{"compound": "La8BiSb5", "space_group": "I-4", "method": "ML-r2SCAN+rVV10", "modulus of rigidity (G) [GPa]": 29.0}
{"compound": "Ba5 Ni2 S1 Te2", "space_group": "Cc, monoclinic", "method": "ML-r2SCAN+rVV10", "modulus of rigidity (G) [GPa]": 17.6}
{"compound": "P1 Yb1 Zn1", "space_group": "P-6m2, hexagonal", "method": "ML-r2SCAN", "modulus of rigidity (G) [GPa]": 54}
{"compound": "B2 Fe1 Mg1 O5", "space_group": "P-6m2, hexagonal", "method": "ML-r2SCAN+U", "modulus of rigidity (G) [GPa]": 57}
{"compound": "Al9 Si4 Ti11", "space_group": "Cmmm, orthorhombic", "method": "ML-r2SCAN", "modulus of rigidity (G) [GPa]": 89}
{"compound": "K6NiSi2O8", "space_group": "P-1", "method": "ML-r2SCAN+U", "modulus of rigidity (G) [GPa]": 19.2}
{"compound": "Ag2 Au3 Ga3", "space_group": "P4mm, tetragonal", "method": "ML-r2SCAN", "modulus of rigidity (G) [GPa]": 18.0}
{"compound": "Ge9 La4 Pd3 Pr8", "space_group": "Pmmm, orthorhombic", "method": "ML-r2SCAN", "modulus of rigidity (G) [GPa]": 36.5}
{"compound": "ZrRe2NiSn2C", "space_group": "P2/m", "method": "ML-r2SCAN", "modulus of rigidity (G) [GPa]": 73}
{"compound": "Mn1 O6 Si1 Sr2", "space_group": "Cmme, orthorhombic", "method": "ML-r2SCAN+rVV10", "modulus of rigidity (G) [GPa]": 103}
{"compound": "Ba8 Ge5 N20 Sr12", "space_group": "Pm, monoclinic", "method": "ML-r2SCAN", "modulus of rigidity (G) [GPa]": 32.9}
{"compound": "Sc7Cu8O3", "space_group": "P63/mmc", "method": "ML-r2SCAN", "modulus of rigidity (G) [GPa]": 55}
{"compound": "NaAcS2", "space_group": "R-3m", "method": "ML-r2SCAN+rVV10", "modulus of rigidity (G) [GPa]": 23.1}
{"compound": "Mn2 Pt1 Zr2", "space_group": "I4/mmm, tetragonal", "method": "ML-r2SCAN", "modulus of rigidity (G) [GPa]": 53}
{"compound": "Ge1 O6 V2", "space_group": "P312, trigonal", "method": "ML-r2SCAN+rVV10", "modulus of rigidity (G) [GPa]": 130}
{"compound": "As2 O7 V1", "space_group": "Fdd2, orthorhombic", "method": "ML-r2SCAN+U", "modulus of rigidity (G) [GPa]": 27.2}
{"compound": "Ge1 S3 Se3 Y8", "space_group": "R-3m, rhombohedral", "method": "ML-r2SCAN+rVV10", "modulus of rigidity (G) [GPa]": 47.0}
{"compound": "Hf5In3", "space_group": "Im-3m", "method": "ML-r2SCAN", "modulus of rigidity (G) [GPa]": 45.8}
{"compound": "Al3 Co1 Fe4", "space_group": "P4/mmm, tetragonal", "method": "ML-r2SCAN", "modulus of rigidity (G) [GPa]": 73}
{"compound": "Ga8 P7 Sb1", "space_group": "F-43m, cubic", "method": "ML-r2SCAN+rVV10", "modulus of rigidity (G) [GPa]": 54}
{"compound": "Be1 Ge1 K2 S4", "space_group": "C2, monoclinic", "method": "ML-r2SCAN", "modulus of rigidity (G) [GPa]": 12.9}
{"compound": "Al2 Cu3 Mg6 Mn1 Sc4", "space_group": "Cmcm, orthorhombic", "method": "ML-r2SCAN", "modulus of rigidity (G) [GPa]": 35.8}
{"compound": "Ag1 Cu1 Ge1 Hg1 S4", "space_group": "Pc, monoclinic", "method": "ML-r2SCAN+rVV10", "modulus of rigidity (G) [GPa]": 21.0}
{"compound": "Li2 Mn3 S8 Sc3", "space_group": "R-3m, rhombohedral", "method": "ML-r2SCAN+D3", "modulus of rigidity (G) [GPa]": 42.5}